Dy2Zr8Zn3N6 [P63/mmc] | ML-r²SCAN | direction-averaged coefficient of linear thermal expansion (CLTE) at 300 K 8.0 ppm/K
bismuth sulfobromide (BiSBr) [Pmmn] | ML-r²SCAN+rVV10, quasi-harmonic to first order | r2SCAN-calculated average linear thermal expansivity at T = 300 K 20.9 ppm/K
Rb4NaCuO3 [C2/m] | ML-r²SCAN, quasi-harmonic to first order | r2SCAN-calculated average linear thermal expansivity at T = 300 K 26.9 ppm/K
orthorhombic calcium metatantalate | ML-r²SCAN | direction-averaged coefficient of linear thermal expansion (CLTE) at 300 K 7.8 ppm/K
TbIrGa3 [Pm-3m] | ML-r²SCAN, quasi-harmonic to first order | r2SCAN-calculated average linear thermal expansivity at T = 300 K 11.4 ppm/K
cadmium thioaluminate (CdAl2S4) [Pc] | ML-r²SCAN, quasi-harmonic to first order | r2SCAN-calculated average linear thermal expansivity at T = 300 K 7.4 ppm/K
Cd2SeS [P3m1] | ML-r²SCAN+rVV10 | direction-averaged coefficient of linear thermal expansion (CLTE) at 300 K 3.3 ppm/K
Hf2Zn [P6_3/mmc] | ML-r²SCAN | direction-averaged coefficient of linear thermal expansion (CLTE) at 300 K 8.6 ppm/K